Estimated by a model fitted to DFT

compound, theory, remark, result
V2B3(111) on As2Te3(100), ML-predicted r2SCAN+rVV10, this method failed a lab check: work of separation, work of interfacial separation 1.25 J/m^2
ScAl3(110) on ZrB2(10-11), ML-predicted r2SCAN+rVV10, -, work of interfacial separation 2.81 J/m^2
P-3m1 CaMg2Sb2(0001) on R-3m RbDyO2(10-11), ML-predicted r2SCAN+rVV10, -, work of interfacial separation 0.77 J/m^2
Fd-3m LaRh2(100) on F-43m GaP(100), ML-predicted r2SCAN+rVV10, this method failed a lab check: work of separation, work of interfacial separation 3.57 J/m^2
Bi2Se3(0001) on hexagonal MoS2(0001), ML-predicted r2SCAN+rVV10, -, work of interfacial separation 0.24 J/m^2
P63/mcm Hf5Si3(0001) on Fm-3m YSe(100), ML-predicted r2SCAN+rVV10, -, work of interfacial separation 1.88 J/m^2
LiGa(100) on WB(112), ML-predicted r2SCAN+rVV10, -, work of interfacial separation 2.72 J/m^2
Ir(001) on PtSi(111) (MnP structure), ML-predicted r2SCAN+rVV10, "this method has passed no lab check, and failed one on pairs that react", work of separation (WoS) 4.23 J/m^2